Machine-learning estimates, not calculations

- YNiBi(100) deposited on SrHCl(001): surrogate r²SCAN+rVV10 interfacial work of separation 0.42 J m-2
- Ni3S2(21-31) deposited on Ta(110): surrogate r²SCAN+rVV10 interfacial work of separation 3.49 J m-2
- Mo3Ge(100) deposited on SrIn2P2(0001): surrogate r²SCAN+rVV10 (remark: this method failed a lab check: work of separation) interfacial work of separation 2.8 J m-2
- P6/mmm AlB2(0001) on Immm Rb2PtS2(001): surrogate r²SCAN+rVV10 (remark: this method failed a lab check: work of separation) interfacial work of separation 0.59 J m-2
- Pnma ZrGe(001) on R-3c Cr2O3(01-12): surrogate r²SCAN+rVV10 (remark: this method failed a lab check: work of separation) interfacial work of separation 1.59 J m-2
- HoAs(100) deposited on PtSn(10-10): surrogate r²SCAN+rVV10 interfacial work of separation 1.25 J m-2
- P4/mbm Nb3B2(100) on Cmce KO(010): surrogate r²SCAN+rVV10 (remark: this method failed a lab check: work of separation) interfacial work of separation 4.68 J m-2
- Hf(0001) deposited on AgAlO2(10-10): surrogate r²SCAN+rVV10 (remark: this method failed a lab check: work of separation) interfacial work of separation 3.63 J m-2
- WP2(111) deposited on RbHoS2(11-20): surrogate r²SCAN+rVV10 (remark: this method failed a lab check: work of separation) interfacial work of separation 1.07 J m-2
- WC(11-20) deposited on ferroelectric orthorhombic HfO2(210): surrogate r²SCAN+rVV10 (remark: this method failed a lab check: work of separation) interfacial work of separation 2.47 J m-2
- Sn(100) on Al-ended AlB2(0001) (aluminium diboride structure): surrogate r²SCAN+rVV10 (remark: this method has passed no lab check, and failed one on pairs that react) interfacial work of separation 1.23 J m-2
- WN(10-10) deposited on Si(100): surrogate r²SCAN+rVV10 (remark: this method failed a lab check: work of separation) interfacial work of separation 1.7 J m-2
- Ru(0001) on ZrSiO4(101) (zircon structure): surrogate r²SCAN+rVV10 (remark: this method failed a lab check: a work of adhesion's change between two substrates) interfacial work of separation 1.38 J m-2
- V2AlC(0001) deposited on FeNi3(110): surrogate r²SCAN+rVV10 interfacial work of separation 5.54 J m-2
- Ti3O(10-10) deposited on Ta2AlC(0001): surrogate r²SCAN+rVV10 interfacial work of separation 4.27 J m-2
- P21/c Ba2Bi2O5(100) on R-3m LaCuO2(01-12): surrogate r²SCAN+rVV10 interfacial work of separation 0.79 J m-2
- Sr(10-10) deposited on InAs(111)A: surrogate r²SCAN+rVV10 (remark: this method failed a lab check: work of separation) interfacial work of separation 1.9 J m-2
- I4/mcm Ta2B(001) on P-3m1 Ag2F(10-10): surrogate r²SCAN+rVV10 interfacial work of separation 3.37 J m-2
- Pbam PbZrO3(001) on Fm-3m KH(100): surrogate r²SCAN+rVV10 interfacial work of separation 1.51 J m-2
- SrHg(100) deposited on Os(0001): surrogate r²SCAN+rVV10 interfacial work of separation 2.52 J m-2
- TiRe(110) deposited on TiSb2(110): surrogate r²SCAN+rVV10 interfacial work of separation 3.45 J m-2
- NiSb(0001) deposited on LaH2(111): surrogate r²SCAN+rVV10 interfacial work of separation 2.99 J m-2
- TbHg(110) deposited on TiAl3(112): surrogate r²SCAN+rVV10 interfacial work of separation 2.4 J m-2
- NiAl(110) deposited on RbTbS2(10-14): surrogate r²SCAN+rVV10 (remark: this method failed a lab check: work of separation) interfacial work of separation 0.92 J m-2